Surrogate-model predictions

ML-estimated HSE06 run on sinoite (disilicon dinitride oxide), Cl-Be pair (Cl_i–Be_Si) (remark: shallow levels aren't counted) finished: trap level Et − Ev (0/−1) = 1.07 eV
ML-estimated HSE06 run on rhombohedral perovskite LAO, H-Sr pair (H_i–Sr_Al) (remark: shallow levels aren't counted) finished: trap depth Ec − Et (+2/+1) = 4.78 eV